# Properties predicted by machine learning for known or invented materials (not calculations)

crystal; space group; theory; estimated E_g [eV]
ordered Mg0.9375Zn0.0625SnP2; I-4; ML-hybrid DFT (HSE06); 2.1
ordered Mg2.5Zn0.5N2; Pmmn; ML-DD-r2SCANH with spin-orbit coupling; 2.6
Rb3Sr2PaO6; P21; ML-hybrid DFT (HSE06); 4.8
Se3Te; P3121; ML-hybrid DFT (HSE06); 1.3
KCeTl4Sb2Br15; R-3; ML-hybrid DFT (HSE06); 1.8
Ag2MoBr6; P-31c; ML-hybrid DFT (HSE06); 0.1
La3GaO6; Cmc21; an ML model of an optimally tuned hybrid with spin-orbit coupling; 6.3
C2H8TaO5As; R-3m; ML-hybrid DFT (HSE06); 5.7